Approximate values from a learned model for materials that may not exist:

compound, symmetry, case, method, remark, result
triclinic Mn2CdZn, No. 1, -, ML-DFT-r2SCAN, -, predicted band gap Eg 0.00 eV
orthorhombic TiNiRhCu, No. 47, -, ML-DFT-r2SCAN, -, shear modulus 98 GPa
tetragonal ZrO2 (100) deposited on ZnSnP2 (110), -, -, ML-r²SCAN+rVV10 with HSE06 band edges, -, valence band offset Ev(ZrO2) − Ev(ZnSnP2) -3.38 eV
monoclinic C13H20O5, No. 4, -, ML-DFT-HSE06, -, optical permittivity ε_opt 2.40
Y6Te3Se2, R-3m, -, ML-r²SCAN+rVV10, -, bulk modulus B 68 GPa
Cmc21 Rb2S3(100) on P-3m1 MgCl2(0001), -, -, ML-r²SCAN+rVV10 with HSE06 band edges, -, valence band offset Ev(Rb2S3) − Ev(MgCl2) 4.10 eV
monolayer TiS3 on HfSiS, -, -, ML-r²SCAN+rVV10, -, Wad (unrelaxed) 0.33 J/m^2
interface of BaSnO3 with BaTixGe1−xO3 (x = 0.25) on La0.5Bi0.5In0.5Y0.5O3(001), -, -, an ML model of a dielectric-dependent hybrid+SOC, this method failed a lab check, conduction band offset Ec(BaTi0.25Ge0.75O3) − Ec(BaSnO3) 0.19 eV
orthorhombic TaVPd4, No. 47, "Va_Pd migration, path: the easiest", ML-r²SCAN on a learned potential's paths, -, diffusion barrier 1.06 eV
triclinic Y4AgGa3, No. 2, -, ML-DFT-r2SCAN, -, shear modulus 36.8 GPa
tetragonal Cs2Mg2AsP, No. 99, -, ML-r²SCAN+rVV10, -, effective mass of a hole (m*h) 0.85 m₀
non-crystalline magnesium hafnium oxynitride (Mg0.57Hf0.43O1.131N0.2), -, -, ML-r²SCAN+rVV10, a learned potential made the glass, formation energy per atom (E_form) -3.00 eV per atom